All values below are estimates from a machine-learned model of what the named method would give, not calculations or measurements. Some random noise has been added.

[surrogate HSE06] The sequential binding energy (energy with which the preformed neutral cluster holds one further neutral interstitial) for Ta at an interstitial site attached to the vacancy-centred Se4V cluster in Si (Fd-3m) is about 0.5 eV.
Question: For a complex of the H interstitial and the Na interstitial at nearest-neighbour separation in SiGe (F-43m), what is the neutral complex binding energy in surrogate HSE06? Answer: 0.6 eV.
Surrogate HSE06 puts the interstitial trapping energy (energy before capture minus energy after, neutral charge states throughout) for an extra Ni atom between lattice sites held at a vacant site bordered by three Mg in substitutional positions in Si at 1.30 eV.
Turning to the nearest-neighbour configuration of Sb on the Ge sublattice and an extra Ag atom between lattice sites in Ge (Fd-3m), the surrogate HSE06 neutral binding energy (referenced to the two isolated neutral defects, positive if pairing is favoured) amounts to -0.26 eV.
Turning to a single SeBV defect in Si, the surrogate HSE06 full dissociation energy (cost of separating the cluster into a vacancy and individual dopants, all neutral) amounts to 3.5 eV.
